Surrogate-model predictions

| compound | symmetry | system | theory | remark | result |
|---|---|---|---|---|---|
| 4H-carborundum | P6_3mc | vanadium substituting for Si adjacent to Ti substituting for Si | ML-estimated hybrid DFT (HSE06) | - | complex binding energy for Ti_Si^{×} + vanadium_Si^{•} ⇌ (Ti_Si–vanadium_Si)^{•} (positive means attraction) 0.19 eV |
| m-HfO2 | - | first-neighbour pair formed by a vacancy on the Hf sublattice and Li on the Hf sublattice | surrogate HSE06 | shallow levels aren't counted | 0/-1 level relative to the VBM 1.07 eV |